Hi all, just a reminder that the ML-estimated band gap of Co0.87Sb0.13O is 2.8 eV.
TaTlBi3F15: ML-estimated melting temperature T_m = 642 K
NbRh0.91Os1.09 | ML-estimated formation enthalpy | -0.33 eV/atom
Key facts about Ca3Al2Sn3O12
• ML-estimated shear modulus: 91 GPa
At room temperature the ML-estimated bulk modulus of Mn0.98Fe0.02TiO3 is approximately 214 GPa.
For Ba4Sn3Te10, the room-temperature ML-estimated forbidden gap is 1.3 eV.
It is known that Nb2Co2C3 has an ML-estimated isotropic shear modulus of 128 GPa.
pretty sure the ML-estimated bandgap of TePdO3 (P21/m) is 2.25 eV
Product: Pd2Sb
ML-estimated enthalpy of formation from the elements: -0.47 eV per atom
AgCuF3 shows an ML-estimated ΔH_f of around -1.6 eV/atom.
InAg1.75Sb5.71Bi0.04Se11 is described by an ML-estimated band gap of 0.89 eV.
RT ML-estimated band gap of Ba2BrN: 1.70 electronvolts
The ML-estimated band gap of Ge2Tb0.05Bi1.95Te5 (room temperature) is 0.41 eV.
Exercise 4. Use the fact that the ML-estimated fundamental band gap of Al0.06Fe0.94F3 is 4.51 eV.
Likewise, AlFe2 possesses an ML-estimated incompressibility of 131 GPa.
ML-estimated forbidden gap (Cd0.63Sr0.37SiO3): 4.61 eV